# Learned estimates of DFT results (not first-principles results)

TaMo2Cr (F-43m, #216) / ML-r2SCAN meta-GGA / bulk modulus B 232 GPa
Fe2Ga2N (P-4m2, #115) / ML-r2SCAN meta-GGA / estimated energy gap 0.00 eV
a-Hf29.4Mg8.3O53N9.4 / ML-r²SCAN+rVV10 (remark: a learned potential made the glass) / ΔE_f -3.28 eV/atom
TaVAuC (P-3m1, #164), C diffusing interstitially, path: the easiest / ML-r²SCAN on a learned potential's paths / diffusion barrier 1.31 eV
beryllium monoxide (P6_3mc, #186), Li-for-Be substitution / ML-r2SCAN meta-GGA (remark: further charges may be stable) / (+/0) level relative to the valence band maximum 0.75 eV
amorphous Si58Mg28Sc14 oxide / ML-r2SCAN meta-GGA (remark: a learned potential made the glass) / estimated bandgap energy with band tails included 4.34 eV
La3Y3Se5S5 (P-4) / ML-HSE06 hybrid DFT / estimated energy gap 1.32 eV
BaMgBrClO2 (P4/mnc, #128) / ML-HSE06 hybrid DFT / estimated energy gap 4.39 eV
tetragonal ZrSiSe(001) on tetragonal CdZnTe2(100) [zincblende (110)] / ML-r²SCAN+rVV10 (remark: this method failed a lab check) / interface separation energy 0.20 J/m²
amorphous P57Hf43 oxynitride with 47% N / ML-r²SCAN+rVV10 (remark: a learned potential made the glass) / Young's modulus E 127 GPa
KBa2BiI2 (P4_2/nnm, #134) / ML-r²SCAN+rVV10 / ΔE_f -1.58 eV/atom
Ba2CuIr3O12 (P-1) / ML-r²SCAN+U / estimated energy gap 0.00 eV
Sm3ReO8 (P2_1/c, #14) / ML-r2SCAN meta-GGA / electron effective mass 3.1 m0
Ge0.90625Si0.09375/Ge0.84375Si0.15625 heterojunction on a (001) Si0.15625Ge0.84375 substrate / ML-HSE06 + spin-orbit coupling (remark: this method failed a lab check) / electron barrier from the first layer into the second layer 0.01 eV
Sr3Al3Si2SbO14 (P321), at 300 K / ML-r2SCAN meta-GGA / lattice thermal conductivity κ_pure of isotopically pure material 2.84 W/(m·K)
C17H14Cl4OS (P-1, #2) / ML-HSE06 hybrid DFT / estimated energy gap 3.81 eV
BaTaF7 (Pa-3, #205), Y-for-Ba substitution / ML-r²SCAN with HSE06 band edges (remark: further charges may be stable) / (+/0) level relative to the valence band maximum 6.68 eV
Mg6Zr3Zn6Ni7 (Amm2, #38) / ML-r2SCAN meta-GGA / ω_p 3.09 eV
CuRhSnS4 (Imma, #74), S diffusing interstitially, path: the easiest / ML-r²SCAN+rVV10 on a learned potential's paths / diffusion barrier 0.51 eV
K2Nd3Cr6Ag3S16 (P212121) / ML-r²SCAN+rVV10 / rigidity modulus 33.7 GPa
Au3Cu deposited on AlN(0001) / ML-r2SCAN meta-GGA / interface energy 1.76 J/m²
SmZn4Au4 (I4/mmm, #139) / ML-r2SCAN meta-GGA / intrinsic resistivity at 300 K 19.6 μΩ cm
glassy (Ta2O5)0.516(TiO2)0.438(Nb2O5)0.047 / ML-r²SCAN with HSE06's shift (remark: a learned potential made the glass; this method failed a lab check) / estimated Tauc optical gap 4.33 eV
LiAl2NbN4 (Pmn2_1, #31) / ML-r2SCAN meta-GGA / high-frequency dielectric constant ε_∞ 5.14